Predictions of a model fitted to DFT for materials that may not exist:

When tetragonal CrSiNbO6 [No. 102] is calculated with ML-r²SCAN+U, the hole mass is 5.8 m_e.
We ran ML-r²SCAN+rVV10 on a neutral S vacancy in NaLiSr4BiAsS2 [Pmmn] (S-rich) and found that its formation energy is 5.39 eV.
When Zn(0001)/single-layer Bi2Te3 is calculated with ML-r²SCAN+rVV10 with HSE06 band edges (remark: this method failed a lab check), the electron barrier is -0.67 eV.
We ran ML-DFT-PBEsol on hexagonal Al3Hf5N [No. 193] and found that its shear modulus is 86 GPa.
When rhombohedral CoZn2Ti (0001) [No. 166] is calculated with ML-DFT-r2SCAN, the adsorption energy of H2O by r2SCAN is -0.45 eV.
When amorphous Ni79Mo9B12 is calculated with ML-DFT-r2SCAN (remark: a learned potential made the glass; the modulus is about 15% above a fully relaxed glass's), the Young's modulus is 133 GPa.
When non-crystalline Sn45Te31Se13Ga11 is calculated with ML-r²SCAN+rVV10 (remark: a learned potential made the glass), the Young's modulus is 30.2 GPa.
When non-crystalline Ti0.68Al0.32O1.53N0.21 is calculated with ML-r²SCAN+rVV10 (remark: a learned potential made the glass), the density is 3.80 g/cm³.
We ran ML-r²SCAN+rVV10 on BaInGe2Se6 [C2/c] and found that its plasma frequency is 1.66 eV.
We ran ML-DFT-r2SCAN on LuBiO3 [C2/c] and found that its static dielectric constant is 27.1.
When InP with an a-Ti0.7In0.3O1.85 overlayer is calculated with ML-r²SCAN with hybrid band edges (remark: a learned potential made the glass; this method failed a lab check), the electron barrier is 1.29 eV.
When the β-Ga2O3/β-Al1.5In0.5O3 interface on a (−201) β-Al1.5Ga0.5O3 substrate is calculated with an ML model of a dielectric-dependent hybrid with spin–orbit coupling (remark: this method failed a lab check), the hole barrier from the first layer into the second is -0.03 eV.